Predictions of a model fitted to DFT for possibly hypothetical materials (not calculations).

With ML-r2SCAN+rVV10, we obtain for Im-3m Ta(110) on P63/mcm Y5Si3(10-10) (remark: this method failed a lab check) a W_sep of 3.3 J m-2.
With ML-r2SCAN+rVV10, we obtain for 1L SnO supported on 1T-TaS2 a work per unit area to rigidly separate the interface of 0.2 J m-2.
Calculations on amorphous SiO2/HfO2 with a mixed-oxide dipole layer (50% Ti, 50% Ga) with ML-r²SCAN (remark: a learned potential made the glass; this method failed a lab check; the HfO2 is largely crystalline) yield a threshold voltage shift of 0.05 V.
With ML-r2SCAN+rVV10 with HSE06 band edges, we obtain for monolayer SnS on Cu(110) (remark: this method failed a lab check) a Schottky barrier Φ_n of 0.7 eV.
With ML-r2SCAN+rVV10 with HSE06 band edges, we obtain for 1L BiOBr supported on IrO2 (110) (remark: this method failed a lab check) a Schottky barrier Φ_n of 0.1 eV.
Calculations on Y7O6F9 in C2 with ML-r²SCAN yield a hole effective mass of 3 m_e.
Calculations on the Ta2B/Si (110) interface with ML-r2SCAN with HSE06 band edges (remark: this method failed a lab check) yield a Schottky barrier Φ_n of 0.4 eV.
Calculations on non-crystalline S66Sb31P3 with ML-r2SCAN with HSE06's shift (remark: a learned potential made the glass; this method failed a lab check) yield an estimated Tauc gap of 1.9 eV.
With ML-r2SCAN with HSE06 band edges, we obtain for a vanadium-on-chromium substitution in Cr2ZnS4 in Pnma (under the most favorable growth conditions for the defect) (remark: further charges may be stable) a defect formation energy E^f for a mid-gap Fermi level of 0.4 eV.
Calculations on the (11-24) surface of Hf4ZrGeSb8 in P63/mmc with ML-r2SCAN+rVV10 yield an E_surf of 0.9 J m-2.
With ML-r2SCAN+rVV10, we obtain for amorphous Nb73Zr18Al9 oxide (remark: a learned potential made the glass) a modulus of elasticity in tension of 80 GPa.
Calculations on non-crystalline Si0.92Sc0.08O1.38N0.39 with ML-r²SCAN (remark: a learned potential made the glass) yield an estimated E_g including tail states of 3.4 eV.
Calculations on YScPd4Ni2 in P-6m2 with ML-r²SCAN yield a shear modulus of 49 GPa.
With ML-HSE06, we obtain for non-crystalline Al2O3-Y2O3-SiO2-Sc2O3 (molar ratio 71.3:9.3:14.8:4.6) (remark: a learned potential made the glass) an estimated E_g including tail states of 5.4 eV.
With ML-r²SCAN, we obtain for Nb4CTe5 in C2/m an estimated electronic band gap of 0.0 eV.
With ML-r²SCAN, we obtain for the (001) surface of Mg4Sn3 in Pnma a WF of 4.0 eV.
With ML-r²SCAN, we obtain for Tl4Sr8PdNb10MoO40 in P4/m a hole effective mass of 4 m_e.
Calculations on R-3m Ge4As2Te7(0001) on Pnnm In4Se3(100) with ML-r2SCAN+rVV10 (remark: this method failed a lab check) yield a W_sep of 0.3 J m-2.
Calculations on FeSi (100) covered by CaTiO3 (100) with ML-r2SCAN+rVV10 with HSE06 band edges yield a barrier height for holes going from CaTiO3 to FeSi of -3.0 eV.
With ML-r2SCAN+rVV10, we obtain for ordered Ga0.5Al0.5As (011) in Pmc2_1 (from the bulk band edges) an IP of 5.3 eV.
With ML-r²SCAN, we obtain for PtGe11O24 (10-1) in C2 an E_surf of 1.2 J m-2.
Calculations on a neutral missing rubidium atom (v_Rb) in ordered Rb0.5K0.5SnSb in P3m1 (μ_Rb at the Rb-rich limit) with ML-r2SCAN+rVV10 yield a formation energy of 1.7 eV.
Calculations on interstitial barium (Ba_i) in Ba2InTaS6 in P2_1/c (under the most favorable growth conditions for the defect) with ML-r2SCAN+rVV10 with HSE06 band edges (remark: further charges may be stable) yield a defect formation energy E^f for a mid-gap Fermi level of 2.9 eV.
Calculations on a-Mo64Nb28W8 with ML-r²SCAN (remark: a learned potential made the glass; the modulus is about 15% above a fully relaxed glass's) yield a modulus of elasticity in tension of 151 GPa.